Output of a DFT surrogate (not first-principles results).

NiSi2(111)/1L-SnSe contact / ML-r²SCAN+rVV10 / energy per unit area to separate the interface into unrelaxed slabs: 0.98 J m⁻²